Approximate values: calculated results with some random noise added.

The approximate HSE06 (Ansatz, on a learned potential's structure, coarse mesh) prediction for the segregation energy per defect of a (11-24) grain boundary in ruthenium with carbon occupying interstitial position 2 is about -1.30 eV.
In this work, the VBO (GaAs0.3125P0.6875 relative to AlAs0.875P0.125) for the GaAs1−xPx (x = 0.6875)/AlAs1−xPx (x = 0.125) interface on In0.375Ga0.625P(001) at the approximate HSE06 + SOC level is 0.34 eV.
System: a beryllium–magnesium defect pair (Be_Ga–Mg_Ga) in wurtzite gallium nitride; functional: approximate HSE06; association energy (neutral pair from neutral constituents, > 0 is attractive): about -0.07 eV.
If approximate r2SCAN is used for As- or P-site Sb at the In0.5Al0.5As-on-InP(001) interface (areal density 0.72 × 10¹⁴ cm⁻²), the resulting band offset shift (In0.5Al0.5As − InP) is 0.0 eV.
The value we adopt for the approximate r²SCAN+rVV10 with HSE06 band edges Schottky barrier to the valence band of I4/mmm In(110) on P-3m1 La2O2Se(01-11) (remark: this method failed a lab check: a barrier's change between two metals on one substrate) is 1.83 eV.
Applied to a nitrogen–nitrogen defect pair (N_O–N_O) in α-aluminum oxide, approximate r2SCAN gives the association energy (N_O⁰ + N_O⁰ -> (N_O–N_O)⁰, > 0 is attractive) as about 0.6 eV.
